In place of calculations or measurements, all entries below give a machine-learned model's estimate of what the named method would yield. Some random noise has been added.

With the ML-predicted r²SCAN functional, the best-site segregation energy for one arsenic atom in place of a host Ge atom at the junction of V3Ge and Ge(110) (remark: an idealized interface) works out to about -1.5 eV.
Note that the ML-predicted r²SCAN bulk-to-interface transfer energy (dopant energy at the best interface site minus that in the semiconductor) for an extra aluminum atom between lattice sites at the interface that Si(001) forms with SnO2 (remark: an idealized interface; a learned potential made the glass) is -5.1 eV.
When Cr(110) deposited over 11.3 sulfur atoms per square nanometre on Pd2Si(11-21) (Fe2P structure) (remark: not checked against measurements) is treated with ML-predicted r²SCAN, the work of separation is 0.6 J m⁻².
Here the interfacial work of separation for the interface between Sn(100) and TiSi(210) (FeB structure) containing oxygen at 9.6 atoms per nm² (remark: not checked against measurements) is given by ML-predicted r²SCAN as about 0.4 J m⁻².
ML-predicted r²SCAN predicts the segregation energy for tellurium on a host lattice site at the Ge(110) face beneath a layer of Rh (remark: an idealized interface) to be -2.49 eV.
The ML-predicted r2SCAN+rVV10 data give the relaxed separation work for Zn(0001) on TiO2(110) (rutile structure) with chromium at a coverage of 0.38 ML trapped beneath the film (remark: this method failed a lab check: a work of adhesion's change between two substrates) as 1.8 J m⁻².
Modelling the (W_i + P_B) complex in h-BN (P6_3/mmc, #194) with ML-predicted HSE06, one finds that the pair binding energy (isolated defects minus complex) for neutral pair from neutral constituents is about 2.3 eV.
Within the ML-predicted r²SCAN approximation, the best-site segregation energy (interface minus semiconductor interior) for Hf3Si2 on Si(111) with indium on a host lattice site at the interface (remark: an idealized interface) takes the value -1.1 eV.
We consider 1L MoS2 with an added tantalum atom on top of the layer sitting right next to a single oxygen atom replacing S, for which the ML-predicted HSE06 pair dissociation energy (energy needed to split the neutral pair into isolated neutral defects) is 1.6 eV.
Turning to C on O's site next to interstitial Ta in ceria (CeO2) (Fm-3m), the ML-predicted HSE06 E$_{b}$ (energy cost of separating the pair) for neutral defects amounts to 2.5 eV.
We consider the CuZn(110)/WSi2(001) (molybdenum disilicide structure) boundary decorated with chromium at a dose of 4.9e14 cm^-2 (remark: this method has passed no lab check, and failed one on pairs that react), for which the ML-predicted r2SCAN+rVV10 relaxed work of separation is 3.04 J m⁻².
For a complex of one vacancy and two Te and two As on adjoining lattice sites in silicon-I, the vacancy-dopant cluster binding energy (amount by which the neutral cluster lies below all its isolated neutral parts) at the ML-predicted HSE06 level of theory is 9.37 eV.
At the ML-predicted r²SCAN level, the interfacial dopant segregation energy for the tantalum interstitial where ScSi (CrB type) meets Si(111) (remark: an idealized interface) is -2.3 eV.
[ML-predicted r²SCAN] The segregation energy for the GdSi2/Si(001) heterointerface hosting the aluminum-on-Si substitution (remark: an idealized interface) is -1.4 eV.
In the ML-predicted HSE06 description of a complex of a Pd atom occupying a Ti lattice site and a P atom occupying an O lattice site (Pd_Ti–P_O) in antiferrodistortive SrTiO3, the association energy (positive = bound) for neutral defects is 1.9 eV.
Evaluating the segregation energy per atom (most stable interface position minus a position inside the semiconductor) for substitutional bismuth at the interface between La0.8Si0.2O1.6 and Si(001) (remark: an idealized interface; a learned potential made the glass) with ML-predicted r²SCAN gives 0.0 eV.
If ML-predicted HSE06 is used for Ga on W's site next to Zn on W's site in 2H-WSe2 (P63/mmc), the resulting pair binding energy for neutral pair from neutral constituents (positive = bound) is about 1.4 eV.
Applied to an extra zinc atom between lattice sites at the TaB/Si(110) interface (remark: an idealized interface), ML-predicted r²SCAN gives the bulk-to-interface transfer energy (dopant energy at the best interface site minus that in the semiconductor) as -1.9 eV.
